Neural-network predictions for possibly hypothetical materials.

ZrV6Sn6 (P6/mmm), (0001) surface by an ML model of the study of adsorption in HSE06 (starting from r2SCAN+U's structures) => adsorption energy of CO by HSE06 -2.48 eV
Zr4Ge3Si (P21/m), (014) surface by ML-RPBE => adsorption energy of N by RPBE -0.81 eV
intermetallic Zn3Pt2 (0001) surface (R-3m) by ML-RPBE => adsorption energy of S by RPBE -0.36 eV
Mn2GaSi (P4mm), (001) surface by an ML model of the study of adsorption in HSE06+D4 (starting from r2SCAN's structures) => adsorption energy of H by HSE06+D4 -0.53 eV
actinium cobalt oxide (AcCo4O6) (P4/mmm), (001) surface plane by ML-r²SCAN => adsorption energy of F by r2SCAN -1.31 eV
molybdenum silicide (MoSi3) (Pmma), (001) surface plane by ML-r²SCAN => adsorption energy of O by r2SCAN -0.81 eV
Am6Pt2B8Br3 (010) surface (P-1) by ML-r²SCAN => adsorption energy of NH3 by r2SCAN -0.87 eV
KAl4Ge6B10 (R-3m), (10-17) surface by ML-RPBE => adsorption energy of OH by RPBE -1.38 eV
palladium silver hydride (Pd2AgH2) (I4/mmm), (001) surface plane by an ML model of the study of adsorption in HSE06 (starting from r2SCAN's structures) => adsorption energy of CO by HSE06 -1.05 eV
CsCuTiSeS2 (001) surface (Cmcm) by ML-RPBE => adsorption energy of H by RPBE 0.31 eV
zirconium lithium nitride (ZrLi2N3) (P-3m1), (10-12) surface plane by ML-RPBE => adsorption energy of H by RPBE -0.83 eV
intermetallic CoAl3 (0001) surface (R-3m) by ML-RPBE => adsorption energy of O by RPBE -1.58 eV
intermetallic DyCu4Al8 (110) surface (I4/mmm) by ML-RPBE => adsorption energy of H by RPBE -0.31 eV
CaMg2U2Co2Ge2 (201) surface (Pm) by ML-BEEF-vdW, on RPBE's structures => adsorption energy of H by BEEF-vdW -0.71 eV
strontium aluminate (0001) surface (R-3m) by ML-RPBE => adsorption energy of OOH by RPBE 4.80 eV
manganese cobalt arsenide (MnCoAs2) (Pmn21), (011) surface plane by ML-r²SCAN => adsorption energy of F by r2SCAN -0.57 eV